Surrogate-model predictions

compound  theory  work of separation [J/m²]
SrMg<sub>2</sub>As<sub>2</sub>(0001) covered by ZrSe<sub>2</sub>(0001)  ML-predicted r2SCAN+rVV10  0.5